Estimated by a model fitted to DFT

{"formula": "rock-salt ThGe (100)/rhombohedral NiBr2 (0001) junction", "xc": "ML-r2SCAN+rVV10", "remark": "this method failed a lab check: work of separation", "work of separation (WoS) [J m-2]": 0.43}
{"formula": "rhombohedral Fe2O3 (10-11)/rhombohedral Al2O3 (01-12) junction", "xc": "ML-r2SCAN+rVV10", "work of separation (WoS) [J m-2]": 2.03}
{"formula": "trigonal CaMg2N2 (10-11)/cubic AlAs (110) junction", "xc": "ML-r2SCAN+rVV10", "work of separation (WoS) [J m-2]": 0.73}
{"formula": "hexagonal Ta4AlC3 (0001)/cubic CoAl (110) junction", "xc": "ML-r2SCAN+rVV10", "work of separation (WoS) [J m-2]": 4.79}
{"formula": "CsCl-type HoRh (110)/SiO2 (001) [P4_12_12] junction", "xc": "ML-r2SCAN+rVV10", "remark": "this method failed a lab check: work of separation", "work of separation (WoS) [J m-2]": 2.87}
{"formula": "B2 SmRh (100)/tetragonal LaOF (101) junction", "xc": "ML-r2SCAN+rVV10", "remark": "this method failed a lab check: work of separation", "work of separation (WoS) [J m-2]": 1.36}
{"formula": "orthorhombic Ca2Si (011)/rhombohedral Ba2NF (0001) junction", "xc": "ML-r2SCAN+rVV10", "work of separation (WoS) [J m-2]": 0.8}
{"formula": "monoclinic Pt3Si (10-1)/hexagonal NbN (10-11) junction", "xc": "ML-r2SCAN+rVV10", "work of separation (WoS) [J m-2]": 4.15}
{"formula": "Pm-3m SrHg(111) on R-3c AlF3(0001)", "xc": "ML-r2SCAN+rVV10", "remark": "this method failed a lab check: work of separation", "work of separation (WoS) [J m-2]": 1.48}
{"formula": "Pnma ZrGe(010) on F-43m GaP(100)", "xc": "ML-r2SCAN+rVV10", "remark": "this method failed a lab check: work of separation", "work of separation (WoS) [J m-2]": 1.86}
{"formula": "monoclinic Nb2Se3 (10-1)/tetragonal SrMoO4 (101) junction", "xc": "ML-r2SCAN+rVV10", "remark": "this method failed a lab check: work of separation", "work of separation (WoS) [J m-2]": 0.48}
{"formula": "hexagonal MoC (10-10)/orthorhombic FeP2 (101) junction", "xc": "ML-r2SCAN+rVV10", "remark": "this method failed a lab check: work of separation", "work of separation (WoS) [J m-2]": 3.84}
{"formula": "P63/mcm Ti5Si3(10-10) on Pm-3m TmTl(100)", "xc": "ML-r2SCAN+rVV10", "work of separation (WoS) [J m-2]": 3.11}
{"formula": "Fd-3m HfMo2(111) on R-3m Ge4As2Te7(0001)", "xc": "ML-r2SCAN+rVV10", "remark": "this method failed a lab check: work of separation", "work of separation (WoS) [J m-2]": 3.29}
{"formula": "monoclinic Nb6C5 (021)/hexagonal Tm (10-11) junction", "xc": "ML-r2SCAN+rVV10", "work of separation (WoS) [J m-2]": 3.69}
{"formula": "cubic ZrO2 (111)/matlockite-type BaHCl (001) junction", "xc": "ML-r2SCAN+rVV10", "work of separation (WoS) [J m-2]": 0.52}
{"formula": "kesterite-type Cu2ZnSnS4 (001)/tetragonal Cu2CdSnS4 (001) junction", "xc": "ML-r2SCAN+rVV10", "work of separation (WoS) [J m-2]": 0.95}
{"formula": "tetragonal TiSb2 (110)/antifluorite Ir2P (110) junction", "xc": "ML-r2SCAN+rVV10", "work of separation (WoS) [J m-2]": 2.72}
{"formula": "Pt3Sn(111) on VSi-ended V3Si(001) (A15 structure)", "xc": "ML-r2SCAN+rVV10", "remark": "this method has passed no lab check, and failed one on pairs that react", "interfacial cleavage energy [J m-2]": 4.02}
{"formula": "CsCl-type ErMg (100)/palmierite-type Ba3V2O8 (01-12) junction", "xc": "ML-r2SCAN+rVV10", "remark": "this method failed a lab check: work of separation", "work of separation (WoS) [J m-2]": 1.33}
{"formula": "P63/mmc K3Sb(10-10) on Cmcm BaPdS2(110)", "xc": "ML-r2SCAN+rVV10", "work of separation (WoS) [J m-2]": 0.7}
{"formula": "cubic NiAl (110)/tetragonal ZrAl3 (101) junction", "xc": "ML-r2SCAN+rVV10", "work of separation (WoS) [J m-2]": 2.85}
{"formula": "bct In (101)/cubic InAs (110) junction", "xc": "ML-r2SCAN+rVV10", "remark": "this method failed a lab check: work of separation", "work of separation (WoS) [J m-2]": 0.71}
{"formula": "Ce (111)/Ca-terminated CaZrO3 (010) (orthorhombic perovskite type)", "xc": "ML-r2SCAN+rVV10", "remark": "this method failed a lab check: a work of adhesion's change between two substrates", "interfacial cleavage energy [J m-2]": 1.35}